Pt5MgSc6 [Immm] by ML-r²SCAN -> shear modulus 43 GPa
Cmcm TiSi2(021)/I4/mmm Sr4P2O(001) by ML-r2SCAN+rVV10 (remark: this method failed a lab check) -> work of separation 1.0 J/m²
Y3Sb2S(103) surface [Fddd] by ML-r2SCAN+rVV10 -> work function 3.4 eV
Ru(0001)/single-layer arsenene by ML-r2SCAN+rVV10 -> unrelaxed work of separation 2.0 J/m²
PrCsS2 [I-4] by ML-HSE06 (remark: 4f levels left out) -> estimated band gap 3.3 eV
Sr3In2O6 [I4/mmm], (101) surface by ML-r²SCAN -> surface energy 0.8 J/m2
Sc2HfCa2O7 [P4bm] by ML-r2SCANh (remark: without LO-TO splitting) -> highest zone-center phonon 789 cm-1
a-Zr-Te-O (cation ratio Zr:Te = 51:49) by ML-r2SCAN+rVV10 (remark: a learned potential made the glass) -> density 5.3 g/cm³
HgBa2AsP [Cmmm] by ML-HSE06 -> estimated band gap 0.5 eV
Ag2SO3 [P21/c], Ti-for-Ag substitution (Ti_{Ag}) by ML-r2SCAN with HSE06 band edges (remark: further charges may be stable) -> transition level above valence band (0/-1) 2.7 eV
Ta6O(011) surface [P-1] by ML-r²SCAN -> work function 3.9 eV
HoNbO4 [P-1], (001) surface by ML-BEEF-vdW, on RPBE's structures -> adsorption energy of O by BEEF-vdW 2.8 eV